Crystal	Theory	Remark	Valence band lineup (film measured from the substrate) [eV]
C2/m Gd3BiO3(100) on Imma Zn2SnO4(100) [spinel (110)]	ML-r2SCAN+rVV10 with HSE06 band edges	4f levels left out	3.48